These calculated values have been blurred a little, so none is exact

We ran approximate HSE06 on carbon in place of one oxygen atom paired with hafnium at an aluminum site in alpha-Al2O3 (R-3c) and found that its energy gain upon C_O(+1) + Hf_Al(+1) → C_O–Hf_Al(+2) is -0.11 eV.